Output of a DFT surrogate for possibly hypothetical materials:

formula; space group; method; ΔE_H (RPBE) [eV]
Pd2BaGe2(103) surface; I4/mmm; ML-RPBE; 0.10